# Predictions of a model fitted to DFT for known or invented materials

When Ga4Mn (space group P4/mbm) is calculated with ML-r2SCAN, the bulk modulus B0 is 75 GPa.
When GeS (space group Fm-3m) is calculated with ML-HSE06, the estimated bandgap energy is 0.09 eV.